Note: every value here is a machine-learned estimate of the named method's result; none was calculated or measured. Some random noise has been added.

ML-estimated r²SCAN predicts the energy of segregation (dopant at the optimal interface site minus dopant in the semiconductor) for one carbon atom in an interstitial position at the Si (111) face beneath a layer of VCoSi (relaxed from COD 8102916) (remark: an idealized interface) to be -2.1 eV.
If ML-estimated r²SCAN is used for arsenic on the Si sublattice at the plane of contact between NiSi2 and Si (110) (remark: an idealized interface), the resulting segregation energy (final minus initial energy as the dopant leaves the semiconductor interior for the best interface site) is -0.55 eV.
In the ML-estimated r²SCAN description of nitrogen substituting for Ge where Y3Si5 (AlB2 type with ordered vacancies) meets Ge (110) (remark: an idealized interface), the dopant segregation energy (positive if the dopant prefers the semiconductor interior to every interface site) is -4.32 eV.
If ML-estimated r²SCAN is used for an interface between Mo and Si (110) containing the cobalt interstitial (remark: an idealized interface), the resulting bulk-to-interface segregation energy is -2.3 eV.
Q: What is the ML-estimated r²SCAN segregation energy (negative when the best interface site is more stable than a site inside the semiconductor) for the cobalt interstitial at the boundary between Si (100) and a film of Tl (remark: an idealized interface)? A: about -0.93 eV.
Q: What is the ML-estimated r²SCAN best-site segregation energy (interface minus semiconductor interior) for the Na_i defect at the interface that Si (100) forms with a-Al2O3 (remark: an idealized interface; a learned potential made the glass)? A: -3.0 eV.
For the segregation energy per atom (most stable interface position minus a position inside the semiconductor) for interstitial chlorine at the boundary between Si (100) and a film of HfNi2Si2 (relaxed from COD 1539240) (remark: an idealized interface), the ML-estimated r²SCAN value is -3.79 eV.
What does ML-estimated r²SCAN give for the best-site segregation energy of nickel at an interstitial site located at the SiGe3 (001)/a-Y0.9Hf0.1O1.55 boundary (remark: an idealized interface; a learned potential made the glass)? 0.12 eV.
Density functional theory with ML-estimated r²SCAN puts the interfacial dopant segregation energy for arsenic substituting for Si where a-Sc0.9Hf0.1O1.55 meets Si (100) (remark: an idealized interface; a learned potential made the glass) at -0.5 eV.
The ML-estimated r²SCAN interfacial dopant segregation energy for the Zn_Si substitutional defect at the junction of Ca5Ge3 (relaxed from COD 1525750) and SiGe (110) (remark: an idealized interface) is -1.44 eV.
